These calculated values have been blurred a little, so none is exact.

Checked the approximate r2SCAN binding energy (positive = bound) for F_O^{+1} + V_O^{+1} -> (F_O–V_O)^{+2} for the vacancy-F pair (V_O–F_O) in monoclinic ZrO2 and got about -0.4 eV.
Density functional theory with approximate HSE06 puts the migration barrier E_m in the [0 0 1] direction for Au migration by the interstitial mechanism in ZrSiO4 (I41/amd, zircon-type, charge +1) at 0.3 eV.
If you need the binding energy (positive = bound) for H_i^{+1} + O_i^{0} -> (H_i–O_i)^{+1} for the O-H pair (O_i–H_i) in quartz (SiO2) (P3_221, no. 154), approximate r2SCAN gives 0.2 eV.
For monolayer WSi2N4 on Pt(110), the work of adhesion W_adh for rigid separation at the approximate r²SCAN+rVV10 level of theory is 0.79 J/m2.
According to approximate r²SCAN+rVV10 with HSE06 band edges, the valence band lineup (TaVO5 measured from GeO2) for the Pnma TaVO5(101)/P4_2/mnm GeO2(100) heterointerface equals about -0.9 eV.
The short answer is that the approximate HSE06 double donor level (+2/+1) below E_c for the Sc-N pair (Sc_Hf–N_O) in monoclinic ordered Hf0.5Zr0.5O2 (Pc, no. 7, ordered alloy) is 3.54 eV.
The predicted dopant energy in bulk Al0.25Ga0.75N relative to bulk GaN for O incorporated on the N sublattice at the Al0.25Ga0.75N-on-GaN(0001) interface (2.85×10¹⁴ atoms/cm²), using approximate HSE06, is 0.05 eV.
Based on approximate HSE06, the binding energy (positive = bound) for neutral pair from neutral constituents for the N-As pair (N_C–As_Si) in 4H-SiC is estimated at about 1.8 eV.
The approximate HSE06 value of the migration barrier E_m in the [0 0 1] direction for diffusion of interstitial H in wurtzite AlN (q = -1) is 1.48 eV.
The entry for an I4/mmm TiAl3(101) contact on F-43m CdTe(110) (remark: this method failed a lab check: a barrier's change between two metals on one substrate) records the approximate r²SCAN+rVV10 with HSE06 band edges p-type Schottky barrier height as 0.8 eV.
